Estimated by a model fitted to DFT

Compound  Method  Remark  Work of separation (WoS) [J/m2]
orthorhombic GeAsSe(001) on rhombohedral B(01-12)  ML-r2SCAN+rVV10  -  2.24
cubic ZnSe(110) on rhombohedral AlF<sub>3</sub>(11-20)  ML-r2SCAN+rVV10  -  0.51
cubic Cu<sub>3</sub>TaSe<sub>4</sub>(110) on cubic BeS(110)  ML-r2SCAN+rVV10  -  0.46
Im-3m W(100) on Cmme Pb2OClF(010)  ML-r2SCAN+rVV10  this method failed a lab check: work of separation  1.02
hexagonal MoN(11-20) on CsCl-type PrMg(110)  ML-r2SCAN+rVV10  -  3.02
D019 Ti<sub>3</sub>Al(0001) on CsCl-type PrMg(110)  ML-r2SCAN+rVV10  -  2.44
tetragonal BaTiO<sub>3</sub>(110) on orthorhombic Sb<sub>2</sub>Se<sub>3</sub>(100)  ML-r2SCAN+rVV10  -  0.46
Fddd Ag2SO4(011) on R-3m NaYS2(10-14)  ML-r2SCAN+rVV10  -  1.03
cubic Ir(111) on hexagonal Sm(0001)  ML-r2SCAN+rVV10  -  4.39
tetragonal Fe<sub>2</sub>B(101) on orthorhombic MoGe<sub>2</sub>(001)  ML-r2SCAN+rVV10  -  3.44
anti-ThCr2Si2-type Gd<sub>2</sub>BiO<sub>2</sub>(001) on CrB-type NiB(110)  ML-r2SCAN+rVV10  -  2.98
cubic TbHg(110) on trigonal SiO<sub>2</sub>(10-10)  ML-r2SCAN+rVV10  this method failed a lab check: work of separation  3.03
trigonal Ta<sub>2</sub>C(10-10) on t-ZrO<sub>2</sub>(001)  ML-r2SCAN+rVV10  this method failed a lab check: work of separation  2.53
P6/mmm HfB2(0001) on Cmcm ScSi(111)  ML-r2SCAN+rVV10  -  3.74
cubic MgPd(111) on cubic Rb<sub>2</sub>SnCl<sub>6</sub>(111)  ML-r2SCAN+rVV10  this method failed a lab check: work of separation  1.26
MgCu2-type ZrW<sub>2</sub>(100) on orthorhombic SiSe<sub>2</sub>(010)  ML-r2SCAN+rVV10  this method failed a lab check: work of separation  2.55
P4/mmm SrNb4O6(001) on Pm-3m Pd3Sn(100)  ML-r2SCAN+rVV10  -  1.92
monoclinic Ni<sub>3</sub>Sn<sub>4</sub>(20-1) on hexagonal NbN(10-10)  ML-r2SCAN+rVV10  -  1.38
rhombohedral Sr<sub>2</sub>NI(11-20) on orthorhombic SnS(100)  ML-r2SCAN+rVV10  -  0.63
hexagonal Pt<sub>2</sub>B(0001) on hexagonal TiSe(10-10)  ML-r2SCAN+rVV10  -  1.96
cubic TaIr<sub>3</sub>(100) on cubic YIr<sub>2</sub>(110)  ML-r2SCAN+rVV10  -  4.82
P63/mmc Mg(0001) on P-6m2 LiPd(0001)  ML-r2SCAN+rVV10  -  2.68
tetragonal TaP(101) on tetragonal Ti<sub>5</sub>Si<sub>4</sub>(100)  ML-r2SCAN+rVV10  -  3.82
D0a Cu<sub>3</sub>Al(001) on hexagonal perovskite Ba<sub>5</sub>Ta<sub>4</sub>O<sub>15</sub>(0001)  ML-r2SCAN+rVV10  this method failed a lab check: work of separation  0.51